# Output of a DFT surrogate for known or invented materials (not calculations)

According to ML-r2SCAN, the Ti₃AlC₂–CdTe(110) interface has a specific interface energy γ_i of -0.5 J/m2.